Surrogate-model predictions

compound & symmetry & case & method & remark & transition level ε(−1/+1) measured from the VBM [eV] \\
\hline
alpha-Al2O3 & R-3c & Ba on Al's site next to Si on O's site & ML-HSE06 & shallow levels aren't counted & 4.03 \\